{"formula": "MnCo3Te4", "sg": "Cm", "xc": "ML-r²SCAN+U and HSE06", "max. e31,f (clamped film) [C/m2]": 0.171}
{"formula": "ZrMo2O8", "sg": "Pmn21", "xc": "ML-r²SCAN", "max. e31,f (clamped film) [C/m2]": 0.40}
{"formula": "SrAg2GeS4", "sg": "I222", "xc": "ML-r²SCAN", "max. e31,f (clamped film) [C/m2]": 0.155}
{"formula": "Ag2MgGeSe4", "sg": "I-42m", "xc": "ML-r²SCAN+rVV10 and r²SCAN", "max. e31,f (clamped film) [C/m2]": 0.259}
{"formula": "InSbTe", "sg": "P213", "xc": "ML-r²SCAN", "max. e31,f (clamped film) [C/m2]": 0.118}
{"formula": "Sn2CoGe2S7", "sg": "P-421m", "xc": "ML-r²SCAN+U and HSE06", "max. e31,f (clamped film) [C/m2]": 0.146}
{"formula": "Ca3Al2B28C3", "sg": "P1", "xc": "ML-r²SCAN", "max. e31,f (clamped film) [C/m2]": 0.56}
{"formula": "Zn2AlO2N", "sg": "Cmc21", "xc": "ML-r²SCAN", "max. e31,f (clamped film) [C/m2]": 0.97}
{"formula": "FeV2S6", "sg": "Cm", "xc": "ML-r²SCAN+rVV10 and r²SCAN", "max. e31,f (clamped film) [C/m2]": 0.76}
{"formula": "LaAlWO6", "sg": "P312", "xc": "ML-r²SCAN", "max. e31,f (clamped film) [C/m2]": 0.92}
{"formula": "Ag5VO4F2", "sg": "Amm2", "xc": "ML-r²SCAN", "max. e31,f (clamped film) [C/m2]": 0.77}
{"formula": "CdZrWO6", "sg": "P42nm", "xc": "ML-r²SCAN", "max. e31,f (clamped film) [C/m2]": 0.322}
{"formula": "Sm3InS6", "sg": "Cmc21", "xc": "ML-r²SCAN+rVV10 and r²SCAN", "max. e31,f (clamped film) [C/m2]": 0.185}
{"formula": "CaSmMgNbO6", "sg": "Pc", "xc": "ML-r²SCAN", "max. e31,f (clamped film) [C/m2]": 0.42}
{"formula": "ScPdSb", "sg": "F-43m", "xc": "ML-r²SCAN", "max. e31,f (clamped film) [C/m2]": 0.153}
{"formula": "NiAlCrO4", "sg": "P4122", "xc": "ML-r²SCAN+U and HSE06", "max. e31,f (clamped film) [C/m2]": 0.0197}